# Surrogate-model predictions (not calculations)

Crystal  Theory  Valence band lineup (film measured from the substrate) [eV]
rhombohedral InSe (0001)/tetragonal AuI (001) stack  ML-r2SCAN+rVV10 with HSE06 band edges  -0.4
Fd-3m La2Hf2O7(110) on F-43m GaAs(110), fit 2  ML-r2SCAN+rVV10 with HSE06 band edges  -3.0
SiC (110) (F-43m)/tetragonal InGaAs<sub>2</sub> (100) [zincblende (110)] stack  ML-r2SCAN+rVV10 with HSE06 band edges  -1.1
trigonal MgBr<sub>2</sub> (0001)/monoclinic Ag<sub>2</sub>SiS<sub>3</sub> (10-1) stack  ML-r2SCAN+rVV10 with HSE06 band edges  -1.8
orthorhombic RbO (011)/tetragonal CuGaSe<sub>2</sub> (110) stack  ML-r2SCAN+rVV10 with HSE06 band edges  0.5
cubic Li<sub>2</sub>S (110)/ferroelectric orthorhombic HfO<sub>2</sub> (100) stack  ML-r2SCAN+rVV10 with HSE06 band edges  1.9
cubic ZnSe (110)/wurtzite-derived Mg<sub>2</sub>PN<sub>3</sub> (100) stack  ML-r2SCAN+rVV10 with HSE06 band edges  -0.2
cubic La<sub>2</sub>O<sub>3</sub> (110)/cubic GeTe (110) stack, coincidence cell 2  ML-r2SCAN+rVV10 with HSE06 band edges  -3.1
tetragonal InGaSb<sub>2</sub> (112) [zincblende (110)]/cubic CaO (100) stack, coincidence cell 2  ML-r2SCAN+rVV10 with HSE06 band edges  2.3
cubic BaF<sub>2</sub> (111)/zinc-blende ZnTe (110) stack  ML-r2SCAN+rVV10 with HSE06 band edges  -4.9
cubic ZnAl<sub>2</sub>O<sub>4</sub> (100)/cubic NaBr (100) stack  ML-r2SCAN+rVV10 with HSE06 band edges  -0.8
rhombohedral BaTiO<sub>3</sub> (11-20)/orthorhombic BaCO<sub>3</sub> (001) stack  ML-r2SCAN+rVV10 with HSE06 band edges  0.3